Properties predicted by machine learning for possibly hypothetical materials (not calculations):

Cd₄SbPI₂ (Pc) was studied in ML-DFT-HSE06, where its predicted smallest direct gap including spin–orbit coupling (SOC) equals 1.49 eV.

Within ML-r²SCAN with HSE06 band edges, a PtZn/SiGe(110) Schottky junction (remark: this method failed a lab check) is found to have a barrier height ΦBp of 0.29 eV.

BaGeF6 (Pmmm) was studied in ML-r²SCAN with spin–orbit coupling, where its SOC-induced valence-band spin splitting equals 0.00 meV.

Ca₂SiGaO₅ (P2₁) was studied in ML-r²SCAN+U, where its max. phonon frequency equals 1022 cm^-1.

NaSrGa₂SbTe₆ (P2) was studied in ML-r²SCAN+rVV10, where its widest phononic band gap equals 14 cm^-1.

lacroixite (NaAl(PO₄)F) was studied in ML-r²SCAN with spin–orbit coupling, where its conduction-band spin splitting Δc equals 0.0 meV.

YCa₄O(NdO₃)₃ (Cm) was studied in ML-DFT-r2SCAN, where its highest LO frequency of the IR-active modes equals 607 cm^-1.

KAgPtF₆ (Pm) was studied in ML-DFT-HSE06, where its predicted smallest direct gap including spin–orbit coupling (SOC) equals 3.79 eV.

Within ML-r²SCAN+rVV10, In7Bi5 (Cm) is found to have a vF,rms of 7.03 ×10⁵ m/s.

Within ML-DFT-r2SCAN, CaHfOs4 (P6/mmm) is found to have a transverse wave speed cT of 1.91 km s⁻¹.

Within ML-r²SCAN+U, Cs₂Pd₃NiF₁₀ (P1̄) is found to have a magnetization of 0.008 T.

Within ML-r²SCAN+U shifted to the HSE06 gap, CaWF7 (P21/c) is found to have a RI at 589 nm of 1.63.